Estimated by a model fitted to DFT

1. GaN, yttrium dopant on a gallium site adjacent to a cobalt interstitial defect: ML-predicted hybrid DFT (HSE06) association energy (Y_Ga× + Coᵢ••• → (Y_Ga-Coᵢ)•••, isolated defects minus complex) 0.22 eV